Estimates for ideal, clean interfaces

According to ML-predicted r²SCAN+rVV10, a P-3m1 NiTe2(0001)/Pm-3m Ca3PN(100) stack (remark: this method failed a lab check: work of separation) has a work of separation W_sep of 1.07 J m⁻².

At the ML-predicted r²SCAN+rVV10 level, a Pm-3m PrMg(100)/Pnnm InS(010) stack (remark: this method failed a lab check: work of separation) shows a work of separation W_sep of 2.89 J m⁻².

According to ML-predicted r²SCAN+rVV10, a Pmc2_1 AlInN2(100) [wurtzite (11-20)]/Pnma LaScO3(001) stack has a work of separation W_sep of 2.52 J m⁻².

According to ML-predicted r²SCAN+rVV10, I4/mcm RbN3(001) on Fm-3m PbSe(100) has a work of separation W_sep of 0.32 J m⁻².

According to ML-predicted r²SCAN+rVV10, a Pm-3m TbHg(110)/Fm-3m SnF3(110) stack (remark: this method failed a lab check: work of separation) has a work of separation W_sep of 2.79 J m⁻².

According to ML-predicted r²SCAN+rVV10, a Cmcm ScGe(010)/Im-3m Li(110) stack has a work of separation W_sep of 1.21 J m⁻².

At the ML-predicted r²SCAN+rVV10 level, a Fd-3m ZnGa2O4(110)/Pnma GeS(001) stack shows a work of separation W_sep of 0.71 J m⁻².

According to ML-predicted r²SCAN+rVV10, Pnma PdSi(101) on Pnma Sr2Sn(001) (remark: this method failed a lab check: work of separation) has a work of separation W_sep of 1.67 J m⁻².

According to ML-predicted r²SCAN+rVV10, a Pbcn Rh2O3(001)/I23 Bi12SiO20(110) stack has a work of separation W_sep of 1.19 J m⁻².

At the ML-predicted r²SCAN+rVV10 level, a Fm-3m Cu(111)/Cmc2_1 Mg2PN3(100) stack (remark: this method failed a lab check: work of separation) shows a work of separation W_sep of 1.26 J m⁻².

At the ML-predicted r²SCAN+rVV10 level, a P6_3mc ZnO(10-10)/Pm-3m BaSnO3(100) stack shows a work of separation W_sep of 1.45 J m⁻².

According to ML-predicted r²SCAN+rVV10, Immm Nb3B4(001) on P-3m1 SnSe2(0001) (remark: this method failed a lab check: work of separation) has a work of separation W_sep of 3 J m⁻².

According to ML-predicted r²SCAN+rVV10, a R-3m NiBr2(0001)/Cmc2_1 Ag2GeS3(100) stack has a work of separation W_sep of 0.26 J m⁻².

At the ML-predicted r²SCAN+rVV10 level, a Fm-3m Pd(110)/R-3m RbDyO2(10-14) stack (remark: this method failed a lab check: work of separation) shows a work of separation W_sep of 1.42 J m⁻².

According to ML-predicted r²SCAN+rVV10, a P6_3/m Nb3Te4(10-10)/P6/mmm HfB2(11-20) stack has a work of separation W_sep of 2.66 J m⁻².

According to ML-predicted r²SCAN+rVV10, a P2_1/c HfO2(11-1)/Pn-3m SiC2N4(100) stack has a work of separation W_sep of 1.58 J m⁻².

At the ML-predicted r²SCAN+rVV10 level, a Pnma LaGaO3(100)/Fm-3m Mg2Si(110) stack shows a work of separation W_sep of 1.64 J m⁻².

At the ML-predicted r²SCAN+rVV10 level, a P6_3/mmc InGaO3(10-10)/R-3m KErS2(0001) stack shows a work of separation W_sep of 0.52 J m⁻².

At the ML-predicted r²SCAN+rVV10 level, a P6/mmm YGa2(10-11)/Pm-3m SrHg(110) stack shows a work of separation W_sep of 1.62 J m⁻².

According to ML-predicted r²SCAN+rVV10, P63/mmc Tm(10-11) on I4/mmm La2O2Te(103) (remark: this method failed a lab check: work of separation) has a work of separation W_sep of 1.71 J m⁻².

At the ML-predicted r²SCAN+rVV10 level, a P6_3/mmc BN(0001)/I-42d CaGeN2(110) stack shows a work of separation W_sep of 0.59 J m⁻².

At the ML-predicted r²SCAN+rVV10 level, an I4_1/amd TbAsO4(100)/I-42m Zr3GeO8(103) stack shows a work of separation W_sep of 1.25 J m⁻².

According to ML-predicted r²SCAN+rVV10, C2/m CoGe(100) on Fd-3m PrMg2(110) has a work of separation W_sep of 3.07 J m⁻².

According to ML-predicted r²SCAN+rVV10, a Pm-3m Pd3Sn(110)/I-42d CuGaSe2(110) stack (remark: this method failed a lab check: work of separation) has a work of separation W_sep of 1.63 J m⁻².